Task: estimate the ML-r2SCAN result for a neutral vacancy on the ruthenium sublattice in Ba4La2RuSbO12 (C2/m, no. 12) (Ru-rich regime).
Answer: energy of formation 9.7 eV

Q: What does ML-r2SCAN give for a neutral vacancy on the carbon sublattice in Hf4Ti6In4BiC5 (P4/mmm, no. 123) (C-rich regime)?
A: The energy of formation is 2.7 eV.

Task: estimate the ML-r²SCAN+U result for a neutral vacancy on the nickel sublattice in perovskite gadolinium nickelate (Pnma, no. 62) (Ni-rich regime).
Answer: energy of formation 4.3 eV

Q: What does ML-r2SCAN give for a neutral vacancy on the oxygen sublattice in magnesium metaborate (MgB2O4) (Pbcn, no. 60) (O-rich regime)?
A: The energy of formation is 6.2 eV.

Q: What does ML-r2SCAN give for a neutral vacancy on the chromium sublattice in Ca2CoAlCr2O8 (Cm, no. 8) (Cr-rich regime)?
A: The energy of formation is 6.0 eV.

Task: estimate the ML-HSE06 result for a neutral vacancy on the sulfur sublattice in FeCr2SeS3 (Imm2, no. 44) (S-rich regime).
Answer: energy of formation 3.4 eV

Q: What does ML-r²SCAN+U give for a neutral vacancy on the oxygen sublattice in Ra3Fe2O7 (I4/mmm, no. 139) (O-rich regime)?
A: The energy of formation is 0.5 eV.

Q: What does ML-r²SCAN+rVV10 give for a neutral vacancy on the selenium sublattice in LaBi3Se6 (P2_1/m, no. 11) (Se-rich regime)?
A: The energy of formation is 1.9 eV.

Q: What does ML-r2SCAN give for a neutral vacancy on the tantalum sublattice in Ta3Ru8V5 (I4/mmm, no. 139) (Ta-rich regime)?
A: The energy of formation is 2.6 eV.

Task: estimate the ML-r2SCAN result for a neutral vacancy on the carbon sublattice in TiMn4C4 (I4/m, no. 87) (C-rich regime).
Answer: energy of formation 0.6 eV

Task: estimate the ML-r2SCAN result for a neutral vacancy on the vanadium sublattice in ScHfV4 (F-43m, no. 216) (V-rich regime).
Answer: energy of formation 1.7 eV

Q: What does ML-r2SCAN give for a neutral W vacancy in WNiB2 (Cmcm) (W-rich)?
A: The energy of formation is 1.3 eV.

Q: What does ML-r²SCAN+rVV10 give for a neutral Bi vacancy in BiSe (P-3m1) (Bi-rich)?
A: The energy of formation is 1.0 eV.

Task: estimate the ML-r2SCAN result for a neutral vacancy on the barium sublattice in Ba8Rh2Cu3 (C2/m, no. 12) (Ba-rich regime).
Answer: energy of formation 1.4 eV

Task: estimate the ML-r2SCAN result for a neutral vacancy on the oxygen sublattice in SiBAsO6 (C2, no. 5) (O-rich regime).
Answer: energy of formation 2.4 eV

Q: What does ML-r²SCAN+rVV10 give for a neutral vacancy on the sulfur sublattice in In2GeS (R-3m, no. 166) (S-rich regime)?
A: The energy of formation is 2.5 eV.